{"formula": "Si1−xGex (x = 0.5625)/AlxGa1−xAs (x = 0.4375), pseudomorphic on InP(001)", "xc": "ML-HSE06+SOC", "remark": "this method failed a lab check", "VBM of Si0.4375Ge0.5625 relative to Al0.4375Ga0.5625As [eV]": 0.48}
{"formula": "InxGa1−xAs (x = 0.25)/AlxGa1−xAs (x = 0.8125), pseudomorphic on InP(110)", "xc": "ML-HSE06+SOC", "remark": "this method failed a lab check", "VBM of In0.25Ga0.75As relative to Al0.8125Ga0.1875As [eV]": 0.38}
{"formula": "In0.25Ga0.75As0.25Sb0.75/InxAl1−xP (x = 0.875), pseudomorphic on InP(001)", "xc": "ML-HSE06+SOC", "remark": "this method failed a lab check", "VBM of In0.25Ga0.75As0.25Sb0.75 relative to In0.875Al0.125P [eV]": 1.21}
{"formula": "ZnSe/AlxGa1−xAs (x = 0.4375), pseudomorphic on Al0.75Ga0.25P(001)", "xc": "ML-HSE06+SOC", "remark": "this method failed a lab check", "VBM of ZnSe relative to Al0.4375Ga0.5625As [eV]": -0.75}
{"formula": "InxGa1−xP (x = 0.4375)/InxAl1−xP (x = 0.75), pseudomorphic on GaAs0.5625P0.4375(001)", "xc": "ML-HSE06+SOC", "remark": "this method failed a lab check", "VBM of In0.4375Ga0.5625P relative to In0.75Al0.25P [eV]": 0.00}
{"formula": "In0.9375Ga0.0625As/In0.1875Al0.8125As0.375Sb0.625 on GaSb(110)", "xc": "ML-HSE06+SOC", "remark": "this method failed a lab check", "VBM of In0.9375Ga0.0625As relative to In0.1875Al0.8125As0.375Sb0.625 [eV]": -0.12}
{"formula": "In0.5Al0.1875Ga0.3125As/In0.125Ga0.875As0.25Sb0.75, pseudomorphic on InAs0.025P0.975(110)", "xc": "ML-HSE06+SOC", "remark": "this method failed a lab check", "VBM of In0.5Al0.1875Ga0.3125As relative to In0.125Ga0.875As0.25Sb0.75 [eV]": -0.83}
{"formula": "AlxGa1−xAs (x = 0.875)/ZnxCd1−xS (x = 0.75), pseudomorphic on GaAs(001)", "xc": "ML-HSE06+SOC", "remark": "this method failed a lab check", "VBM of Al0.875Ga0.125As relative to Zn0.75Cd0.25S [eV]": 1.05}
{"formula": "InxAl1−xP (x = 0.5625)/GaAs1−xPx (x = 0.3125), pseudomorphic on Al0.75Ga0.25As(001)", "xc": "ML-HSE06+SOC", "remark": "this method failed a lab check", "VBM of In0.5625Al0.4375P relative to GaAs0.6875P0.3125 [eV]": -0.62}
{"formula": "Si1−xGex (x = 0.09375)/Si, pseudomorphic on ZnSe(001)", "xc": "ML-HSE06+SOC", "remark": "this method failed a lab check", "VBM of Si0.90625Ge0.09375 relative to Si [eV]": 0.06}
{"formula": "AlAs/InxAl1−xSb (x = 0.0625), pseudomorphic on InAs(001)", "xc": "ML-HSE06+SOC", "remark": "this method failed a lab check", "VBM of AlAs relative to In0.0625Al0.9375Sb [eV]": -0.52}
{"formula": "In0.125Al0.5625Ga0.3125N/GaN on Al0.5625Ga0.4375N(0001)", "xc": "ML-HSE06+SOC", "remark": "this method failed a lab check", "VBM of In0.125Al0.5625Ga0.3125N relative to GaN [eV]": -0.24}
{"formula": "Si1−xGex (x = 0.09375)/AlxGa1−xAs (x = 0.6875), pseudomorphic on GaAs(001)", "xc": "ML-HSE06+SOC", "remark": "this method failed a lab check", "VBM of Si0.90625Ge0.09375 relative to Al0.6875Ga0.3125As [eV]": 0.33}
{"formula": "InxGa1−xP (x = 0.5)/Al0.875Ga0.125As0.4375P0.5625, pseudomorphic on Ge(001)", "xc": "ML-HSE06+SOC", "remark": "this method failed a lab check", "VBM of In0.5Ga0.5P relative to Al0.875Ga0.125As0.4375P0.5625 [eV]": 0.18}
{"formula": "CdS1−xSex (x = 0.1875)/Al0.875Ga0.125As0.1875Sb0.8125, pseudomorphic on InP(110)", "xc": "ML-HSE06+SOC", "remark": "this method failed a lab check", "VBM of CdS0.8125Se0.1875 relative to Al0.875Ga0.125As0.1875Sb0.8125 [eV]": -1.74}
{"formula": "GaAs1−xSbx (x = 0.4375)/AlAs1−xPx (x = 0.3125), pseudomorphic on Si(110)", "xc": "ML-HSE06+SOC", "remark": "this method failed a lab check", "VBM of GaAs0.5625Sb0.4375 relative to AlAs0.6875P0.3125 [eV]": 1.41}